Wherever a method is named below, the value is a machine-learned estimate of what it would give, not a calculation or measurement. Some random noise has been added.

The entry for an interface between ScIr2 (relaxed from COD 2310175) and SiGe(110) containing Mg substituting for Si (remark: an idealized interface) records the ML-r2SCAN segregation energy as -1.9 eV.
Checked the ML-r2SCAN segregation energy for the Be-on-Si substitution at an interface site in the TaAl3 (relaxed from COD 4312726)/Si(001) stack (remark: an idealized interface) and got -1.5 eV.
The energy of segregation (dopant at the optimal interface site minus dopant in the semiconductor) that ML-r2SCAN assigns to the Co_i defect at the junction of NiAs2 and Si(001) (remark: an idealized interface) is -1.3 eV.
Going by ML-r2SCAN, the segregation energy per atom (most stable interface position minus a position inside the semiconductor) for a single S atom replacing Si at the plane of contact between V3Ge (relaxed from COD 1538974) and SiGe(110) (remark: an idealized interface) should be -2.34 eV.
Our ML-r2SCAN estimate of the interfacial dopant segregation energy for one Ru atom in an interstitial position at the plane of contact between ZrGe2 (C49) and Ge(111) (remark: an idealized interface) is -3.8 eV.
System: B occupying one Si site at the V3Si (A15)/Si(110) interface (remark: an idealized interface); functional: ML-r2SCAN; segregation energy (energy change on moving the dopant from inside the semiconductor to its most stable interface site): -0.8 eV.
At the ML-r2SCAN level, the interface segregation energy for Sb on a host lattice site where Lu3Si5 meets Ge(110) (remark: an idealized interface) is about -1.0 eV.
The value we adopt for the ML-r2SCAN interface segregation energy (referenced to the dopant inside the semiconductor, negative if the best interface site attracts it) of the N interstitial where Nb5Si3 (relaxed from COD 1528784) meets Ge(001) (remark: an idealized interface) is -1.7 eV.
In the ML-r2SCAN description of interstitial Sc located at the Ge(001)/Yb3Si5 boundary (remark: an idealized interface), the interface segregation energy (referenced to the dopant inside the semiconductor, negative if the best interface site attracts it) is -1.5 eV.
Q: What is the ML-r2SCAN interface segregation energy (lowest-energy interface site minus semiconductor bulk site) for amorphous Al0.6Si0.4O1.7 on Si(001) with the H interstitial at the interface (remark: an idealized interface; a learned potential made the glass)? A: -0.85 eV.
